A fitted model's guesses for real and hypothetical materials

ML-r2SCAN meta-GGA gives amorphous SiO$_{2}$/HfO$_{2}$ with a mixed-oxide dipole layer (75% Nb, 25% Ti) (remark: a learned potential made the glass; this method failed a lab check; the HfO2 is largely crystalline) a shift in threshold voltage of -0.198 V. an ML model of the study of a defect (r2SCAN, against HSE06's band edges, with one trapped carrier's self-interaction removed) gives manganese at the arsenic position (MnAs) in AlZnAsSe in No. 160 (remark: further charges may be stable) an energy of formation of the defect with the Fermi energy at the gap centre, in the growth limit that favours it of 1.90 eV. ML-r2SCAN meta-GGA predicts that a (1 1 0)-oriented AgNi$_{4}$La surface in No. 216 has a surface energy σ of 1.52 J/m2. ML-r2SCAN with HSE06 band edges predicts that TiCu2Al on N-terminated diamond(111) (remark: this method failed a lab check) has an n-type SBH of 0.91 eV. ML-HSE06 hybrid DFT gives selenium at the arsenic position (SeAs) in Mg$_{2}$BaAs$_{2}$ in No. 164 (remark: further charges may be stable) a (0/+1) charge transition level above the VBM of 1.68 eV. ML-HSE06 + spin-orbit coupling gives Al$_{0.875}$Ga$_{0.125}$Sb/In$_{0.875}$Ga$_{0.125}$As, (001) orientation, at the in-plane lattice constant of InP (remark: this method failed a lab check) a valence band offset E$_{v}$(Al$_{0.875}$Ga$_{0.125}$Sb) − E$_{v}$(In$_{0.875}$Ga$_{0.125}$As) of 0.41 eV. ML-r2SCAN meta-GGA gives Ga$_{5}$Pd$_{4}$Y$_{2}$ in No. 69 a ħω_p of 3.79 eV. ML-r2SCAN+rVV10 with HSE06 band edges gives the TaN(100)–single-layer ZrNCl interface (remark: this method failed a lab check) an n-type SBH of -0.20 eV. ML-r2SCAN on a learned potential's paths predicts that diffusion of interstitial oxygen in SnCe$_{4}$Ge$_{3}$O$_{16}$ in No. 38 (path: the easiest) has an E$_{m}$ of 1.30 eV. ML-r2SCAN+rVV10 with HSE06 band edges predicts that an I$\bar{4}$2d CuAlSe$_{2}$(101)/P2$_{1}$ Te$_{2}$O$_{5}$(10$\bar{1}$) stack has a valence band offset E$_{v}$(CuAlSe$_{2}$) − E$_{v}$(Te$_{2}$O$_{5}$) of 2.15 eV. ML-r2SCAN meta-GGA gives ScOsSn in P-62m an estimated electronic band gap of 0.00 eV. an ML model of the study of adsorption in HSE06+D4 (starting from r2SCAN+rVV10's structures) predicts that the (110) surface of IrGe in Pm-3m has a ΔE$_{ads}$ of O (HSE06-D4) of 1.11 eV.